Within ML-r2SCAN+rVV10, P4/nmm AgLaOS(001) on R3m MoS2(0001) (remark: this method failed a lab check) is found to have a work of separation W_sep of 0.73 J/m^2.

NaCl(100) (Fm-3m) on Sr2Ta2O7(010) (Cmcm) was studied in ML-r2SCAN+rVV10 (remark: this method failed a lab check), where its work of separation W_sep equals 0.55 J/m^2.

Within ML-r2SCAN+rVV10, CuAlSe2(110) (I-42d) on CdSnP2(100) (I-42d) (remark: this method failed a lab check) is found to have a work of separation W_sep of 0.59 J/m^2.

Within ML-r2SCAN+rVV10, MoP(10-10) (P-6m2) on HfO2(010) (Pbca) (remark: this method failed a lab check) is found to have a work of separation W_sep of 1.26 J/m^2.

ZrN(100) (Fm-3m) on Cu2S(101) (P43212) was studied in ML-r2SCAN+rVV10 (remark: this method failed a lab check), where its work of separation W_sep equals 1.58 J/m^2.

Pd3S(111) (Cmcm) on LiCl(100) (Fm-3m) was studied in ML-r2SCAN+rVV10 (remark: this method failed a lab check), where its work of separation W_sep equals 0.56 J/m^2.

Within ML-r2SCAN+rVV10, TiH2(112) (I4/mmm) on NbP(103) (I41md), coincidence cell 2 (remark: this method failed a lab check) is found to have a work of separation W_sep of 2.31 J/m^2.

Within ML-r2SCAN+rVV10, Ca3VN3(001) (Cmcm) on InP(110) (F-43m) (remark: this method failed a lab check) is found to have a work of separation W_sep of 1.28 J/m^2.

YIr2(111) (Fd-3m) on SiSe2(110) (Ibam), coincidence cell 4 was studied in ML-r2SCAN+rVV10 (remark: this method failed a lab check), where its work of separation W_sep equals 1.67 J/m^2.

Within ML-r2SCAN+rVV10, BaS(100) (Fm-3m) on CaCd2P2(0001) (P-3m1) (remark: this method failed a lab check) is found to have a work of separation W_sep of 0.68 J/m^2.

Within ML-r2SCAN+rVV10, F-43m ZnS(110) on Pbcn Rh2O3(100) (remark: this method failed a lab check) is found to have a work of separation W_sep of 1.33 J/m^2.

Within ML-r2SCAN+rVV10, RbTbS2(10-14) (R-3m) on SiC2N4(100) (Pn-3m) (remark: this method failed a lab check) is found to have a work of separation W_sep of 0.79 J/m^2.